Output of a DFT surrogate for materials that may not exist (not calculations).

Task: estimate the ML-r²SCAN+rVV10 result for C13H9N4S3 (space group P4/ncc).
Answer: electron effective mass 6 m_e

Task: estimate the ML model of a dielectric-dependent hybrid with spin–orbit coupling result for the LaAl0.75Sc0.25O3/LaGa0.75Sc0.25O3 heterojunction (substrate: GdScO3(001)) (remark: this method failed a lab check).
Answer: valence band step from the second layer to the first layer 0.1 eV

Task: estimate the ML-r²SCAN+U result for Cr2TeWF14 (space group I4122) (remark: without LO-TO splitting).
Answer: highest-frequency Γ mode without LO–TO splitting 743 cm^-1

Q: What does ML-r2SCAN meta-GGA give for the (01-15) surface of Ni8IrS8 (space group R-3c)?
A: The specific surface energy is 0.8 J/m^2.

Q: What does ML-r2SCAN meta-GGA give for Mo2Pt (space group I4/mcm)?
A: The ΔH_f is -0.1 eV per atom.

Q: What does ML-HSE06 hybrid DFT give for NaGdNb2O7 (space group P4122)?
A: The predicted electronic band gap is 4.1 eV.

Q: What does ML-r²SCAN+rVV10 give for Ba3SrCa11Cd3S18 (space group P21) (remark: without LO-TO splitting)?
A: The highest-frequency Γ mode without LO–TO splitting is 319 cm^-1.

Task: estimate the ML-r2SCAN meta-GGA result for Th4Ge3S(100) (space group I4/mmm).
Answer: N adsorption energy (r2SCAN) -1.0 eV

Q: What does ML-r²SCAN+rVV10 give for Dy3ScAlS7 (space group P63)?
A: The plasma energy is 1.6 eV.

Task: estimate the ML-HSE06+D3 result for Cd2PdGaTe4 (space group P21).
Answer: predicted electronic band gap 0.1 eV

Task: estimate the ML-r²SCAN with hybrid band edges result for an a-Pr0.8Ta0.2O1.7 gate dielectric on GaN (remark: a learned potential made the glass; this method failed a lab check; 4f levels left out).
Answer: conduction band step from the semiconductor to the insulator 1.7 eV

Task: estimate the ML-r²SCAN+rVV10 result for a face-centered cubic Au (111)/cubic MgAl2O4 (111) junction, fit 3 (remark: this method failed a lab check).
Answer: work of separation per unit area 1.7 J/m^2

Task: estimate the ML-r²SCAN+rVV10 with HSE06 band edges result for orthorhombic Sb2S3 (100) covered by hexagonal PdTe (10-10) (remark: this method failed a lab check).
Answer: n-type Schottky barrier 0.8 eV

Q: What does ML-r²SCAN+rVV10 give for KTaTeS(11-22) (space group P63mc)?
A: The specific surface energy is 0.6 J/m^2.

Q: What does ML-HSE06 hybrid DFT give for Cs3FeTe3 (space group P21/c)?
A: The optical permittivity ε_opt is 4.8.

Task: estimate the ML-r²SCANh result for Pb6B10O21 (space group P-1).
Answer: low-frequency dielectric constant 13

Q: What does ML-r2SCAN meta-GGA give for Mn3CrS6(0001) (space group R-3)?
A: The WF is 4.6 eV.

Task: estimate the ML-r2SCAN meta-GGA result for SrPdS (space group Pmma).
Answer: ΔH_f -1.4 eV per atom

Task: estimate the ML-r2SCAN meta-GGA result for a-HfSiO4 with a Fe3Y overlayer, interfacial oxygen 4.5 nm⁻² (remark: a learned potential made the glass; this method failed a lab check).
Answer: EWF 3.9 eV

Task: estimate the ML-r²SCAN+rVV10 result for the Sn (101)/1L GeSe junction.
Answer: unrelaxed work of adhesion 0.5 J/m^2

Q: What does ML-HSE06 hybrid DFT give for the P(Ge) defect in PdGeO4 (space group C2/m) (remark: further charges may be stable)?
A: The E(+/0) - E_VBM is 2.3 eV.

Q: What does ML-r²SCAN+rVV10 give for the PdTe2/1L SnSe junction?
A: The unrelaxed work of adhesion is 0.4 J/m^2.

Q: What does ML-HSE06 with spin–orbit coupling give for the Al0.125Ga0.875N/In0.1875Al0.3125Ga0.5N heterojunction (substrate: Al0.1875Ga0.8125N(10−10)) (remark: this method failed a lab check)?
A: The conduction band step from the first layer to the second layer is -0.3 eV.

Task: estimate the ML-r2SCAN meta-GGA result for CsKZnF6 (space group P-31c).
Answer: m_h* 25 m_e

Task: estimate the ML model of the study of adsorption in HSE06 (starting from r²SCAN's structures) result for the (100) surface of Nb (space group Pm-3n).
Answer: energy of adsorption of CO from the Heyd–Scuseria–Ernzerhof (HSE06) functional -2.9 eV

Q: What does ML-r²SCAN+rVV10 give for Ag (111) on a MoC (10−11) substrate (remark: this method failed a lab check)?
A: The interface separation energy is 2.3 J/m^2.

Task: estimate the ML-r2SCAN meta-GGA result for Ba3CuFe2O9(0001) (space group P-3m1).
Answer: WF 4.4 eV

Task: estimate the ML-r2SCAN meta-GGA result for BaCaB2O5 (space group P3m1) (T = 300 K).
Answer: isotope-pure lattice thermal conductivity (LTC) 2.2 W/m·K

Q: What does ML-HSE06 with spin–orbit coupling give for the Al0.25Ga0.75As0.4375Sb0.5625/AlAs0.3125Sb0.6875 heterojunction (substrate: In0.1875Ga0.8125Sb(001)) (remark: this method failed a lab check)?
A: The conduction band step from the first layer to the second layer is 0.5 eV.

Q: What does ML-r2SCAN meta-GGA give for KLi3GeO4 (space group P-1)?
A: The optical permittivity ε_opt is 2.7.

Q: What does ML-HSE06 hybrid DFT give for FeSi2PTe6 (space group R3)?
A: The predicted electronic band gap is 0.8 eV.

Q: What does ML-r2SCAN meta-GGA give for PbSbCoO5 (space group P-1)?
A: The optical permittivity ε_opt is 5.3.